| Compound | Space group | Theory | Predicted band-gap energy [eV] |
|---|---|---|---|
| CoCuNi6Sn2S6 | P4/nmm | ML-hybrid DFT (HSE06) | 0.00 |